Rough figures, taken from calculations and perturbed at random

formula; symmetry; case; functional; energy barrier for migration within the (1 0 0) plane [eV]
monoclinic HfO2; P21/c; Ag hopping between interstitial positions, q=+2, unpaired electrons: 1; approximate r2SCAN meta-GGA; 3.25